# Estimates from a network trained on simulations for real and hypothetical materials (not calculations)

With ML-r2SCAN with HSE06 band edges, we obtain for $\mathrm{V_{Te}}$ in chalcopyrite CuBTe$_2$ (in the growth that favours it most) (remark: further charges may be stable) a midgap formation energy of 2.58 eV.
With an ML model of the study of a defect (r2SCAN+rVV10, against HSE06's band edges), we obtain for $\mathrm{F_{Te}}$ in rhombohedral ordered Bi$_2$Te$_{1.5}$S$_{1.5}$ in R3m (remark: further charges may be stable) a defect formation energy E$_f$ (E$_F$ at midgap, most favorable chemical potentials) of 0.47 eV.
Calculations on $\mathrm{C_{S}}$ in trigonal mercury sulfide in P3$_2$21 with an ML model of the study of a defect (r2SCAN+rVV10, against HSE06's band edges) (remark: further charges may be stable) yield a defect formation energy E$_f$ (E$_F$ at midgap, most favorable chemical potentials) of 4.38 eV.
Calculations on $\mathrm{Ag_{i}}$ in spinel magnesium orthogermanate with an ML model of the study of a defect (r2SCAN, against HSE06's band edges, with one trapped carrier's self-interaction removed) (remark: further charges may be stable) yield a defect formation energy E$_f$ (E$_F$ at midgap, most favorable chemical potentials) of 5.45 eV.
With an ML model of the study of a defect (r2SCAN, against HSE06's band edges), we obtain for $\mathrm{Na_{i}}$ in rhombohedral Y$_3$InO$_6$ in R-3 (remark: further charges may be stable) a defect formation energy E$_f$ (E$_F$ at midgap, most favorable chemical potentials) of 1.22 eV.
With an ML model of the study of a defect (r2SCAN, against HSE06's band edges), we obtain for $\mathrm{Be_{Al}}$ in orthorhombic YAlSe$_3$ in Pnma (remark: further charges may be stable) a defect formation energy E$_f$ (E$_F$ at midgap, most favorable chemical potentials) of 0.37 eV.
Calculations on $\mathrm{Br_{Se}}$ in trigonal TlPt$_2$Se$_3$ in P-3m1 (in the growth that favours it most) with ML-r2SCAN with HSE06 band edges (remark: further charges may be stable) yield a midgap formation energy of 1.28 eV.
Calculations on $\mathrm{Zn_{Ba}}$ in orthorhombic BaZnS$_2$ in Pmn2$_1$ (in the growth that favours it most) with ML-r2SCAN with HSE06 band edges (remark: further charges may be stable) yield a midgap formation energy of 1.13 eV.
With ML-r2SCAN with HSE06 band edges, we obtain for $\mathrm{N_{O}}$ in α-bismuth tetratitanate (in the growth that favours it most) (remark: further charges may be stable) a midgap formation energy of 2.83 eV.
With ML-r2SCAN+rVV10 with HSE06 band edges, we obtain for Cu on Zn's site in ZnAlSbTe in R3m (in the growth that favours it most) (remark: further charges may be stable) a midgap formation energy of -0.07 eV.
Calculations on $\mathrm{Sr_{i}}$ in tetragonal Ba$_2$Sr$_3$Ti$_3$AgO$_{12}$ in I4/mcm (in the growth that favours it most) with ML-r2SCAN with HSE06 band edges (remark: further charges may be stable) yield a midgap formation energy of 4.80 eV.
Calculations on $\mathrm{Li_{Zn}}$ in double perovskite La$_2$ZnPtO$_6$ (in the growth that favours it most) with ML-r2SCAN with HSE06 band edges (remark: further charges may be stable) yield a midgap formation energy of -0.67 eV.
With ML-r2SCAN with HSE06 band edges, we obtain for $\mathrm{Si_{V}}$ in triclinic aluminum vanadate in P-1 (in the growth that favours it most) (remark: further charges may be stable) a midgap formation energy of 0.90 eV.
With ML-r2SCAN with HSE06 band edges, we obtain for $\mathrm{K_{Ba}}$ in rhombohedral barium hexafluorotitanate in R-3 (in the growth that favours it most) (remark: further charges may be stable) a midgap formation energy of -0.10 eV.
Calculations on $\mathrm{N_{Se}}$ in tetragonal Bi$_2$OSe$_2$ in P4/nmm with an ML model of the study of a defect (r2SCAN+rVV10, against HSE06's band edges) (remark: further charges may be stable) yield a defect formation energy E$_f$ (E$_F$ at midgap, most favorable chemical potentials) of 2.98 eV.
With ML-r2SCAN with HSE06 band edges, we obtain for Li on Zn's site in ZnInSbTe in Pca21 (in the growth that favours it most) (remark: further charges may be stable) a midgap formation energy of 0.21 eV.
Calculations on $\mathrm{Br_{O}}$ in tetragonal tritin tetroxide in P4$_2$/mbc (in the growth that favours it most) with ML-r2SCAN with HSE06 band edges (remark: further charges may be stable) yield a midgap formation energy of 1.72 eV.
With ML-r2SCAN with HSE06 band edges, we obtain for a Mg-on-Al substitution in Al₂ZnB₄O₁₀ in P4₁22, tetragonal (defect formation energy minimized over growth conditions) (remark: further charges may be stable) a midgap formation energy of -0.35 eV.
Calculations on $\mathrm{Co_{i}}$ in rhombohedral GeAs$_2$Se$_4$ in R-3m with an ML model of the study of a defect (r2SCAN+rVV10, against HSE06's band edges) (remark: further charges may be stable) yield a defect formation energy E$_f$ (E$_F$ at midgap, most favorable chemical potentials) of 1.33 eV.
Calculations on $\mathrm{V_{O}}$ in monoclinic SrZnSi$_2$O$_6$ in C2/c (in the growth that favours it most) with ML-r2SCAN with HSE06 band edges (remark: further charges may be stable) yield a midgap formation energy of 1.77 eV.
Calculations on $\mathrm{H_{i}}$ in orthorhombic ScZnO$_2$F$_2$ in Immm with an ML model of the study of a defect (r2SCAN+rVV10, against HSE06's band edges, with one trapped carrier's self-interaction removed) (remark: further charges may be stable) yield a defect formation energy E$_f$ (E$_F$ at midgap, most favorable chemical potentials) of 0.88 eV.
With ML-r2SCAN with HSE06 band edges, we obtain for $\mathrm{Cl_{O}}$ in monoclinic RbSm(CO$_3$)$_2$ in P2$_1$/c (in the growth that favours it most) (remark: further charges may be stable) a midgap formation energy of 2.80 eV.
With ML-r2SCAN with HSE06 band edges, we obtain for $\mathrm{Cr_{Zn}}$ in monoclinic Zn$_2$Si$_2$AsP$_3$ in C2 (in the growth that favours it most) (remark: further charges may be stable) a midgap formation energy of 1.03 eV.
Calculations on a Ho-on-Sn substitution in indium tin oxide (In₄Sn₃O₁₂) in P1, triclinic (defect formation energy minimized over growth conditions) with ML-r2SCAN with HSE06 band edges (remark: further charges may be stable) yield a midgap formation energy of 1.98 eV.